At the ML-r2SCAN with HSE06's shift level, glassy Al0.68Ta0.23Si0.09O1.78 (remark: a learned potential made the glass; this method failed a lab check) shows a predicted band gap energy by the Tauc method of 5.09 eV. According to ML-r2SCAN with HSE06's shift, glassy Si0.5B0.33Ti0.17O1.84 (remark: a learned potential made the glass; this method failed a lab check) has a predicted band gap energy by the Tauc method of 4.99 eV. At the ML-r2SCAN with HSE06's shift level, glassy hafnium zirconium oxide (Hf0.96Zr0.04O2) (remark: a learned potential made the glass; this method failed a lab check) shows a predicted band gap energy by the Tauc method of 5.42 eV. According to ML-r2SCAN with HSE06's shift, glassy S0.51N0.23Se0.23In0.03 (remark: a learned potential made the glass; this method failed a lab check) has a predicted band gap energy by the Tauc method of 1.92 eV. At the ML-r2SCAN with HSE06's shift level, glassy tantalum aluminum zirconium calcium oxynitride (Ta0.36Al0.25Zr0.25Ca0.14O0.879N0.691) (remark: a learned potential made the glass; this method failed a lab check) shows a predicted band gap energy by the Tauc method of 3.42 eV. At the ML-r2SCAN with HSE06's shift level, amorphous Ta46Al36Ni18 oxide (remark: a learned potential made the glass; this method failed a lab check) shows a predicted band gap energy by the Tauc method of 4.73 eV. At the ML-r2SCAN with HSE06's shift level, glassy Hf0.7Al0.16In0.14O1.85 (remark: a learned potential made the glass; this method failed a lab check) shows a predicted band gap energy by the Tauc method of 4.92 eV. According to ML-r2SCAN with HSE06's shift, glassy niobium oxynitride (NbO0.769N1.154) (remark: a learned potential made the glass; this method failed a lab check) has a predicted band gap energy by the Tauc method of 2.79 eV. At the ML-r2SCAN with HSE06's shift level, glassy Se0.86As0.09In0.05 (remark: a learned potential made the glass; this method failed a lab check) shows a predicted band gap energy by the Tauc method of 1.39 eV. At the ML-r2SCAN with HSE06's shift level, glassy tungsten scandium oxynitride (W0.57Sc0.43O2.183N0.115) (remark: a learned potential made the glass; this method failed a lab check) shows a predicted band gap energy by the Tauc method of 4.07 eV. At the ML-r2SCAN with HSE06's shift level, glassy aluminum lanthanum oxynitride (Al0.93La0.07O1.186N0.209) (remark: a learned potential made the glass; this method failed a lab check) shows a predicted band gap energy by the Tauc method of 5.38 eV. According to ML-r2SCAN with HSE06's shift, amorphous Al58Si36Ba6 oxide (remark: a learned potential made the glass; this method failed a lab check) has a predicted band gap energy by the Tauc method of 6.17 eV. At the ML-r2SCAN with HSE06's shift level, glassy Te0.53As0.24Ge0.23 (remark: a learned potential made the glass; this method failed a lab check) shows a predicted band gap energy by the Tauc method of 0.62 eV. At the ML-r2SCAN with HSE06's shift level, amorphous Te84W16 oxide (remark: a learned potential made the glass; this method failed a lab check) shows a predicted band gap energy by the Tauc method of 3.51 eV. At the ML-r2SCAN with HSE06's shift level, glassy silicon lanthanum oxynitride (Si0.96La0.04O0.609N0.914) (remark: a learned potential made the glass; this method failed a lab check) shows a predicted band gap energy by the Tauc method of 4.91 eV. At the ML-r2SCAN with HSE06's shift level, glassy aluminum yttrium silicon oxynitride (Al0.52Y0.34Si0.14O0.938N0.421) (remark: a learned potential made the glass; this method failed a lab check) shows a predicted band gap energy by the Tauc method of 4.47 eV. According to ML-r2SCAN with HSE06's shift, amorphous Si79Al21 oxynitride with 57% N (remark: a learned potential made the glass; this method failed a lab check) has a predicted band gap energy by the Tauc method of 5.08 eV. At the ML-r2SCAN with HSE06's shift level, amorphous P65Ge15Lu10S10 oxide (remark: a learned potential made the glass; this method failed a lab check) shows a predicted band gap energy by the Tauc method of 6.10 eV. According to ML-r2SCAN with HSE06's shift, glassy silicon magnesium oxynitride (Si0.73Mg0.27O1.153N0.384) (remark: a learned potential made the glass; this method failed a lab check) has a predicted band gap energy by the Tauc method of 5.54 eV. At the ML-r2SCAN with HSE06's shift level, glassy hafnium silicon boron oxynitride (Hf0.66Si0.27B0.07O1.152N0.542) (remark: a learned potential made the glass; this method failed a lab check) shows a predicted band gap energy by the Tauc method of 3.98 eV. At the ML-r2SCAN with HSE06's shift level, glassy Nb0.45Bi0.3Ti0.14Pb0.11O1.96 (remark: a learned potential made the glass; this method failed a lab check) shows a predicted band gap energy by the Tauc method of 3.79 eV. At the ML-r2SCAN with HSE06's shift level, amorphous Hf78Ta22 oxynitride with 56% N (remark: a learned potential made the glass; this method failed a lab check) shows a predicted band gap energy by the Tauc method of 3.07 eV. According to ML-r2SCAN with HSE06's shift, glassy W0.54Ag0.24Te0.22 (remark: a learned potential made the glass; this method failed a lab check) has a predicted band gap energy by the Tauc method of 1.92 eV. At the ML-r2SCAN with HSE06's shift level, glassy Sn0.67Hf0.26Zn0.07O1.93 (remark: a learned potential made the glass; this method failed a lab check) shows a predicted band gap energy by the Tauc method of 2.95 eV. At the ML-r2SCAN with HSE06's shift level, glassy Ge0.48Y0.42Si0.1O1.79 (remark: a learned potential made the glass; this method failed a lab check) shows a predicted band gap energy by the Tauc method of 5.01 eV. At the ML-r2SCAN with HSE06's shift level, amorphous Al61Si24Ca15 oxide (remark: a learned potential made the glass; this method failed a lab check) shows a predicted band gap energy by the Tauc method of 5.99 eV. At the ML-r2SCAN with HSE06's shift level, glassy Te0.49B0.26Se0.25 (remark: a learned potential made the glass; this method failed a lab check) shows a predicted band gap energy by the Tauc method of 1.08 eV. According to ML-r2SCAN with HSE06's shift, glassy Te0.47Sn0.3Ga0.14Ni0.09 (remark: a learned potential made the glass; this method failed a lab check) has a predicted band gap energy by the Tauc method of 0.62 eV. According to ML-r2SCAN with HSE06's shift, glassy aluminum silicon oxynitride (Al0.69Si0.31O0.662N0.662) (remark: a learned potential made the glass; this method failed a lab check) has a predicted band gap energy by the Tauc method of 4.72 eV. According to ML-r2SCAN with HSE06's shift, glassy Se0.46Al0.25Te0.17S0.12 (remark: a learned potential made the glass; this method failed a lab check) has a predicted band gap energy by the Tauc method of 1.15 eV. At the ML-r2SCAN with HSE06's shift level, glassy Ti0.46Ta0.43Al0.11O2.16 (remark: a learned potential made the glass; this method failed a lab check) shows a predicted band gap energy by the Tauc method of 4.26 eV. At the ML-r2SCAN with HSE06's shift level, glassy silicon boron aluminum yttrium oxynitride (Si0.71B0.13Al0.08Y0.08O1.304N0.368) (remark: a learned potential made the glass; this method failed a lab check) shows a predicted band gap energy by the Tauc method of 5.49 eV.